Estimated by a model fitted to DFT

We ran ML-predicted r²SCAN+rVV10 on Pm-3m BaNbO3(100) on I4/mcm Fe2B(101) and found that its W_sep is 2.64 J/m2.

We ran ML-predicted r²SCAN+rVV10 on Fd-3m ZrMo2(110) on P6/mmm MgB2(0001) and found that its W_sep is 5.54 J/m2.

We ran ML-predicted r²SCAN+rVV10 on a film of Y(0001) on Ti-terminated tetragonal perovskite-structured PbTiO3(100) (remark: this method failed a lab check: a work of adhesion's change between two substrates) and found that its W_sep is 2.92 J/m2.

We ran ML-predicted r²SCAN+rVV10 on P3221 SiO2(01-11) on P-4m2 Si3Ge(112) [diamond structure (110)] and found that its W_sep is 1.89 J/m2.

We ran ML-predicted r²SCAN+rVV10 on cubic Rb2PtCl6(111)/tetragonal LaOF(101) and found that its W_sep is 0.5 J/m2.

We ran ML-predicted r²SCAN+rVV10 on tetragonal MoO2(001)/hcp Lu(0001) and found that its W_sep is 4.02 J/m2.

When cubic NbO(100)/orthorhombic LaAsTe(101) is calculated with ML-predicted r²SCAN+rVV10 (remark: this method failed a lab check: work of separation), the W_sep is 1.63 J/m2.

When tetragonal Ta2B(001)/cubic ZnGa2O4(100) is calculated with ML-predicted r²SCAN+rVV10 (remark: this method failed a lab check: work of separation), the W_sep is 4.26 J/m2.

We ran ML-predicted r²SCAN+rVV10 on Pbca HfO2(010) on Pnma La2TiO5(100) and found that its W_sep is 2.34 J/m2.

We ran ML-predicted r²SCAN+rVV10 on orthorhombic ZnSiN2(100)/cubic Si(111) and found that its W_sep is 2.22 J/m2.

We ran ML-predicted r²SCAN+rVV10 on a film of Os(0001) on Co-terminated FeSi-structured CoSi(111) (remark: this method has passed no lab check, and failed one on pairs that react) and found that its W_sep is 4.07 J/m2.

When cubic AgBr(100)/orthorhombic PtF4(100) is calculated with ML-predicted r²SCAN+rVV10, the W_sep is 0.86 J/m2.

When a film of Pd(111) on C49-structured HfSi2(101) is calculated with ML-predicted r²SCAN+rVV10 (remark: this method has passed no lab check, and failed one on pairs that react), the W_sep is 4.18 J/m2.

We ran ML-predicted r²SCAN+rVV10 on hexagonal SrAg5(0001)/tetragonal Sn(100) and found that its W_sep is 1.6 J/m2.

When tetragonal La2Pd2O5(100)/cubic InP(110) is calculated with ML-predicted r²SCAN+rVV10, the W_sep is 1.06 J/m2.

We ran ML-predicted r²SCAN+rVV10 on P4/mmm FePt(100) on Pm-3m AuZn(111) and found that its W_sep is 3.42 J/m2.

When cubic BaMoO3(100)/chalcopyrite MgGeAs2(001) is calculated with ML-predicted r²SCAN+rVV10 (remark: this method failed a lab check: work of separation), the W_sep is 1.71 J/m2.

When fcc Ag(100)/cubic antiperovskite Ca3PN(100) is calculated with ML-predicted r²SCAN+rVV10 (remark: this method failed a lab check: work of separation), the W_sep is 1.08 J/m2.

We ran ML-predicted r²SCAN+rVV10 on P4/mmm MnPt(110) on R3c LiNbO3(11-20) (remark: this method failed a lab check: work of separation) and found that its W_sep is 1.51 J/m2.

When α-B6O(0001)/grossite CaAl4O7(100) is calculated with ML-predicted r²SCAN+rVV10, the W_sep is 1.81 J/m2.

We ran ML-predicted r²SCAN+rVV10 on Fd-3m MgCu2(100) on Fm-3m NaI(110) (remark: this method failed a lab check: work of separation) and found that its W_sep is 0.53 J/m2.

When a film of Co(0001) on W-terminated CuAl2-structured W2B(001) is calculated with ML-predicted r²SCAN+rVV10 (remark: this method has passed no lab check, and failed one on pairs that react), the W_sep is 5.61 J/m2.

We ran ML-predicted r²SCAN+rVV10 on rhombohedral Ni3S2(10-11)/cubic BeS(110) (remark: this method failed a lab check: work of separation) and found that its W_sep is 0.4 J/m2.

We ran ML-predicted r²SCAN+rVV10 on tetragonal V5Si3(101)/hexagonal Nb4AlC3(0001) and found that its W_sep is 4.49 J/m2.

When hexagonal Nb2AlC(0001)/cubic ZrRh3(100) is calculated with ML-predicted r²SCAN+rVV10, the W_sep is 5.88 J/m2.

We ran ML-predicted r²SCAN+rVV10 on tetragonal Hf3Ge2(100)/tetragonal ZrSiSe(001) and found that its W_sep is 1.75 J/m2.

When P4/nmm TaMoN(001) on R-3m NiCl2(0001) is calculated with ML-predicted r²SCAN+rVV10 (remark: this method failed a lab check: work of separation), the W_sep is 0.58 J/m2.

We ran ML-predicted r²SCAN+rVV10 on tetragonal TiGa3(001)/cubic LiZn(100) and found that its W_sep is 2 J/m2.

When cubic NiMnSb(110)/4H SiC(0001)B is calculated with ML-predicted r²SCAN+rVV10 (remark: this method failed a lab check: work of separation), the W_sep is 2.84 J/m2.

When trigonal Ti6O(0001)/orthorhombic PdSi(101) is calculated with ML-predicted r²SCAN+rVV10, the W_sep is 3.96 J/m2.

We ran ML-predicted r²SCAN+rVV10 on hexagonal TaB2(10-11)/orthorhombic PtGe2(110) and found that its W_sep is 2.05 J/m2.

When C2/m TaSb2(10-1) on I4/mcm W5Si3(110) is calculated with ML-predicted r²SCAN+rVV10, the W_sep is 1.96 J/m2.